Estimated by a model fitted to DFT

## GeO2 (P3121), Cr migration by the interstitial mechanism, α-quartz, charge +1
ML-estimated HSE06 results
migration barrier: 0.27 eV